Approximate values from a learned model for materials that may not exist (not calculations).

According to ML-r2SCAN, the (110) surface of Ti4In2C3 (P4/mmm) has an adsorption energy of H2O calculated with the r²SCAN functional of -0.9 eV.
At the ML-r2SCAN level, Cd3ZnTe4(102) surface (I-42m, No. 121) shows an E_ads(H) from r2SCAN of 1.6 eV.